According to ML-r²SCAN, a Mg$_2$PbSe$_4$(100) slab (Pnma, No. 62) has a surface energy of 0.33 J/m2.
At the ML-r2SCAN+rVV10 level, the (010) surface of Sr2LuUO6 (P21/c) shows a surface energy of 1.38 J/m2.
According to ML-r²SCAN, a Ge$_7$S$_{48}$Si$_{16}$Zr(101) slab (C2, No. 5) has a surface energy of 0.36 J/m2.
At the ML-r²SCAN level, the (111) surface of VBiCo2 (Fm-3m) shows a surface energy of 1.03 J/m2.
According to ML-PBEsol, an OSZr$_3$(101) slab (Fddd, No. 70) has a surface energy of 1.50 J/m2.
According to ML-PBEsol, an Ir$_3$Pt$_3$Zr$_2$(111) slab (Pmmm, No. 47) has a surface energy of 2.81 J/m2.
At the ML-r²SCAN level, an O$_{12}$Rh$_2$W$_3$(110) slab (Cmm2, No. 35) shows a surface energy of 1.04 J/m2.
According to ML-r²SCAN, a GeO$_6$PbRa(11-24) slab (P-31c, No. 163) has a surface energy of 0.63 J/m2.
According to ML-r²SCAN, an AsCs$_4$H(101) slab (C2/c, No. 15) has a surface energy of 0.14 J/m2.
At the ML-r²SCAN level, a BaGa$_2$GeSe$_6$(010) slab (P1, No. 1) shows a surface energy of 0.40 J/m2.
At the ML-r²SCAN level, an AgGaMg$_2$Te$_4$(101) slab (I-42m, No. 121) shows a surface energy of 0.38 J/m2.
At the ML-r²SCAN level, a MnN$_2$(010) slab (Pnnm, No. 58) shows a surface energy of 0.97 J/m2.
According to ML-r²SCAN, a Ca$_8$CoO$_{13}$Y$_3$(0001) slab (R-3m, No. 166) has a surface energy of 1.07 J/m2.
According to ML-r²SCAN, a Ca$_3$LaO$_{14}$Os$_3$Re(10-12) slab (P31m, No. 157) has a surface energy of 1.12 J/m2.
According to ML-r²SCAN, a CuEu(110) slab (Pm-3m, No. 221) has a surface energy of 0.74 J/m2.
At the ML-r²SCAN level, an AuO(112) slab (P4$_2$/mmc, No. 131) shows a surface energy of 0.37 J/m2.